To the reader: each result here is what a machine-learned model estimates the named functional would give, not a calculation or measurement. Some random noise has been added.

The ML-predicted HSE06 number for the E<sub>bind</sub> (neutral defects, isolated defects minus complex) of a hydrogen–cadmium defect pair (H<sub>i</sub>–Cd<sub>Si</sub>) in zinc blende SiGe (alloy with ordered site occupancy) is 1.67 eV.
Within the ML-predicted r²SCAN+rVV10 approximation, the work of separation (relaxed, with the impurity staying on whichever surface gives the lower energy) for the Au(111)/Ti-terminated Ti2SC(0001) boundary decorated with C at 8.1 atoms per nm² (remark: this method has passed no lab check, and failed one on pairs that react) takes the value 1.24 J m⁻².
The ML-predicted r2SCAN functional places the dopant segregation energy for a substitutional S atom in the interfacial region of Mo3Ga (relaxed from COD 4003990)/Si(100) (remark: an idealized interface) at -3.0 eV.
Applied to diamond cubic Si (Fd-3m) containing a single Cr interstitial attached to the vacancy-dopant cluster As3V, ML-predicted HSE06 gives the trap binding energy (last interstitial only, all species neutral, positive if trapped) as 2.0 eV.
Property: segregation energy (final minus initial energy as the dopant leaves the semiconductor interior for the best interface site); system: the HfN0.52O1.22/SiGe(100) interface with the N-on-Si substitution (remark: an idealized interface; a learned potential made the glass); ML-predicted r2SCAN value: -1.73 eV.
The ML-predicted r2SCAN result for the interface segregation energy (lowest-energy interface site minus semiconductor bulk site) of ScPt3 on Ge(100) with the B_Ge substitutional defect at the interface (remark: an idealized interface) is about -0.1 eV.
Checked the ML-predicted HSE06 E_bind (neutral defects, isolated defects minus complex) for a rhenium–sulfur defect pair (Re_Si–Sᵢ) in silicon (Si) and got 0.9 eV.
The ML-predicted HSE06 total complex binding energy (summed formation energies of the neutral constituents minus that of the neutral cluster) for the Be2AsV cluster in germanium is about 2.8 eV.
If you need the relaxed film-substrate work of separation for In(101) on MoB2(10-14) with 7.5 atoms of F per square nanometre trapped beneath the film (remark: this method has passed no lab check, and failed one on pairs that react), ML-predicted r²SCAN+rVV10 gives about 1.47 J m⁻².
